Compound  Space group  System  Functional  Result
monoclinic Be3Zn4Hg8Te15  No. 15  at T = 300 K  ML-r2SCAN+rVV10  isotopically pure lattice thermal conductivity 0.55 W/(m K)
triclinic W5Re2O22  No. 2  at T = 300 K  ML-r2SCAN+U  isotopically pure lattice thermal conductivity 3.7 W/(m K)
Ba14Sr7LaTe3As15  P-1  -  ML-r2SCAN+rVV10  mean lattice thermal conductivity with one isotope of each element at 300 K by the Boltzmann equation in r2SCAN 0.99 W/(m K)
Y2SiGeN2O4  Imm2  at 300 K  ML-r2SCAN  isotopically pure lattice thermal conductivity 4.4 W/(m K)
tetragonal AgZn2InTe4  No. 121  -  ML-r2SCAN  mean lattice thermal conductivity with one isotope of each element at 300 K by the Boltzmann equation in r2SCAN 3.8 W/(m K)
orthorhombic Zn2SbAt  No. 33  temperature: 300  ML-r2SCAN+rVV10  mean lattice thermal conductivity with one isotope of each element at 300 K by the Boltzmann equation in r2SCAN 0.69 W/(m K)
orthorhombic Mg2ZnSb2  No. 29  at T = 300 K  ML-r2SCAN  isotopically pure lattice thermal conductivity 0.95 W/(m K)
rhombohedral Sn6Ge7Te10S3  No. 146  temperature: 300  ML-r2SCAN+rVV10  mean lattice thermal conductivity with one isotope of each element at 300 K by the Boltzmann equation in r2SCAN 1.03 W/(m K)
monoclinic Cs2HfSe3  No. 12  at T = 300 K  ML-r2SCAN+rVV10  isotopically pure lattice thermal conductivity 0.61 W/(m K)
InAlTe2  Pm  -  ML-r2SCAN+rVV10  mean lattice thermal conductivity with one isotope of each element at 300 K by the Boltzmann equation in r2SCAN 4.4 W/(m K)
α-neodymium metaborate  -  temperature: 300  ML-r2SCAN  mean lattice thermal conductivity with one isotope of each element at 300 K by the Boltzmann equation in r2SCAN 5.9 W/(m K)
triclinic Ca2AlCd2Cu3F20  No. 1  at T = 300 K  ML-r2SCAN  isotopically pure lattice thermal conductivity 1.22 W/(m K)
monoclinic Zn2Sn3PbO10  No. 6  temperature: 300  ML-r2SCAN  mean lattice thermal conductivity with one isotope of each element at 300 K by the Boltzmann equation in r2SCAN 6.4 W/(m K)
triclinic Ta4CoAg9Te11Se3  No. 2  at T = 300 K  ML-r2SCAN+rVV10  isotopically pure lattice thermal conductivity 1.00 W/(m K)
orthorhombic K3AlGa3AgO8  No. 72  at T = 300 K  ML-r2SCAN  isotopically pure lattice thermal conductivity 1.51 W/(m K)
triclinic Sr6YMn(BO3)6  No. 2  at T = 300 K  ML-r2SCAN+U  isotopically pure lattice thermal conductivity 2.01 W/(m K)
tetragonal BaSrYTaO6  No. 86  at T = 300 K  ML-r2SCAN  isotopically pure lattice thermal conductivity 1.94 W/(m K)
monoclinic indium tantalate  No. 13  at T = 300 K  ML-r2SCAN+U  isotopically pure lattice thermal conductivity 12.4 W/(m K)
Cu2AlBSe4  I-4  at 300 K  ML-r2SCAN  isotopically pure lattice thermal conductivity 5.3 W/(m K)
orthorhombic K2Li2B2O5  No. 63  at T = 300 K  ML-r2SCAN  isotopically pure lattice thermal conductivity 1.65 W/(m K)
Rb3CoO3  P63/m  -  ML-r2SCAN  mean lattice thermal conductivity with one isotope of each element at 300 K by the Boltzmann equation in r2SCAN 1.27 W/(m K)
PrAuO2  R-3m  -  ML-r2SCAN+rVV10  mean lattice thermal conductivity with one isotope of each element at 300 K by the Boltzmann equation in r2SCAN 8.9 W/(m K)
tetragonal nickel fluoride  No. 136  at T = 300 K  ML-r2SCAN  isotopically pure lattice thermal conductivity 20.0 W/(m K)
Rb3Ag3Fe2F12  Ia-3d  at 300 K  ML-r2SCAN+U  isotopically pure lattice thermal conductivity 0.66 W/(m K)